Neural-network predictions for possibly hypothetical materials (not calculations):

We ran ML-DFT (r2SCAN) on Y2Pd2Sn (Ibam) and found that its bulk modulus B0 is 93 GPa.